Properties predicted by machine learning (not calculations)

1. Au(111)/Zr3N4(101) Schottky contact: ML-r2SCAN+rVV10 with HSE06 band edges (remark: this method failed a lab check) n-type Schottky barrier 0.8 eV
2. VB(010)/Ag2ZnSnS4(001) Schottky contact: ML-r2SCAN+rVV10 with HSE06 band edges (remark: this method failed a lab check) n-type Schottky barrier 0.3 eV
3. HfMo2(111)/Cs2S3(110) Schottky contact: ML-r2SCAN+rVV10 with HSE06 band edges (remark: this method failed a lab check) n-type Schottky barrier 1.9 eV
4. I4/mmm Pt2Si(101) on P-3m1 CaMg2Bi2(0001): ML-r2SCAN+rVV10 with HSE06 band edges (remark: this method failed a lab check) n-type Schottky barrier 0.8 eV
5. I4/mcm CuAl2(110) on P63/mmc BN(0001): ML-r2SCAN+rVV10 with HSE06 band edges (remark: this method failed a lab check) n-type Schottky barrier 2.8 eV
6. LaNi2(100)/BAsO4(100) Schottky contact: ML-r2SCAN+rVV10 with HSE06 band edges (remark: this method failed a lab check) n-type Schottky barrier 1.3 eV
7. Co2AlSi2(0001)/Ba3In2O6(001) Schottky contact: ML-r2SCAN+rVV10 with HSE06 band edges (remark: this method failed a lab check) n-type Schottky barrier -0.3 eV
8. CoGa(111)/SiGe(110) Schottky contact: ML-r2SCAN+rVV10 with HSE06 band edges (remark: this method failed a lab check) n-type Schottky barrier 0.7 eV
9. Fm-3m Ag(111) on R-3m RbLuSe2(10-14): ML-r2SCAN+rVV10 with HSE06 band edges (remark: this method failed a lab check) n-type Schottky barrier 0.9 eV
10. Ir4Si5(001)/RbNdSe2(10-14) Schottky contact: ML-r2SCAN+rVV10 with HSE06 band edges (remark: this method failed a lab check; 4f levels left out) n-type Schottky barrier 0.8 eV
11. LaMg(110)/UO2F2(0001) Schottky contact: ML-r2SCAN+rVV10 with HSE06 band edges (remark: this method failed a lab check) n-type Schottky barrier 0.6 eV
12. TaSi2(0001)/CdAs2O6(10-10) Schottky contact: ML-r2SCAN+rVV10 with HSE06 band edges (remark: this method failed a lab check) n-type Schottky barrier 0.3 eV
13. LuRh2(100)/MgSe(100) [F-43m] Schottky contact, coincidence cell 2: ML-r2SCAN+rVV10 with HSE06 band edges (remark: this method failed a lab check) n-type Schottky barrier 1.2 eV
14. Pd(110)/Y2SiO5(11-1) Schottky contact: ML-r2SCAN+rVV10 with HSE06 band edges (remark: this method failed a lab check) n-type Schottky barrier 3.2 eV
15. Fm-3m Au(110) on I-42d AgAlTe2(101): ML-r2SCAN+rVV10 with HSE06 band edges (remark: this method failed a lab check) n-type Schottky barrier 1.2 eV
16. P63/mmc AuSn(0001) on Pna21 BeSiN2(010): ML-r2SCAN+rVV10 with HSE06 band edges (remark: this method failed a lab check) n-type Schottky barrier 3.6 eV
17. P63mc MoN(10-10) on R-3m LaCuO2(11-20): ML-r2SCAN+rVV10 with HSE06 band edges (remark: this method failed a lab check) n-type Schottky barrier 1.4 eV
18. PtSe2(0001)/RuSe2(100) Schottky contact: ML-r2SCAN+rVV10 with HSE06 band edges (remark: this method failed a lab check) n-type Schottky barrier 0.1 eV
19. Sn(110)/ThS2(011) Schottky contact: ML-r2SCAN+rVV10 with HSE06 band edges (remark: this method failed a lab check) n-type Schottky barrier 0.1 eV
20. NiSi2(110)/SnF3(111) Schottky contact: ML-r2SCAN+rVV10 with HSE06 band edges (remark: this method failed a lab check) n-type Schottky barrier 1.4 eV
21. In(001)/Li3Sb(110) Schottky contact: ML-r2SCAN+rVV10 with HSE06 band edges (remark: this method failed a lab check) n-type Schottky barrier 0.6 eV
22. W2B(101)/Tl2PtCl6(110) Schottky contact: ML-r2SCAN+rVV10 with HSE06 band edges (remark: this method failed a lab check) n-type Schottky barrier 0.4 eV
23. Im-3m Mo(100) on Fd-3m ZnGa2O4(100): ML-r2SCAN+rVV10 with HSE06 band edges (remark: this method failed a lab check) n-type Schottky barrier 0.7 eV
24. TaSb2(001)/WSe2(0001) Schottky contact: ML-r2SCAN+rVV10 with HSE06 band edges (remark: this method failed a lab check) n-type Schottky barrier 0.5 eV
25. Fm-3m Au(100) on P-62m SrP(10-10): ML-r2SCAN+rVV10 with HSE06 band edges (remark: this method failed a lab check) n-type Schottky barrier 0.6 eV
26. Pd4Se(001)/K2Te(111) Schottky contact: ML-r2SCAN+rVV10 with HSE06 band edges (remark: this method failed a lab check) n-type Schottky barrier 0.7 eV
27. Fm-3m Au(111) on P63mc AlN(11-20): ML-r2SCAN+rVV10 with HSE06 band edges (remark: this method failed a lab check) n-type Schottky barrier 3.1 eV
28. Ti5Te4(110)/AgAlS2(101) Schottky contact: ML-r2SCAN+rVV10 with HSE06 band edges (remark: this method failed a lab check) n-type Schottky barrier 1.2 eV
29. Nb3Ge(100)/Ba3GeO(010) Schottky contact: ML-r2SCAN+rVV10 with HSE06 band edges (remark: this method failed a lab check) n-type Schottky barrier 0.5 eV
30. LaMg3(100)/ZnTe(110) Schottky contact: ML-r2SCAN+rVV10 with HSE06 band edges (remark: this method failed a lab check) n-type Schottky barrier 0.9 eV
31. P63/mmc Re(0001) on I-42m Cu2CdSiTe4(103): ML-r2SCAN+rVV10 with HSE06 band edges (remark: this method failed a lab check) n-type Schottky barrier 0.7 eV
32. Pm-3m ScPd3(100) on Pnma LaScO3(001): ML-r2SCAN+rVV10 with HSE06 band edges (remark: this method failed a lab check) n-type Schottky barrier 2.2 eV